Machine-learning estimates, not calculations

Crystal & Case & Theory & Remark & Ε(+2/+1) above the valence band maximum [eV] \\
\hline
3C-SiC & nearest-neighbor pair of Cl in place of one Si atom and a Bi atom occupying a C site & ML-predicted HSE06 & shallow levels aren't counted & 1.25 \\